AlCuFe [#129], Cu diffusing interstitially, path: the easiest | ML-r2SCAN on a learned potential's paths | migration barrier 0.2 eV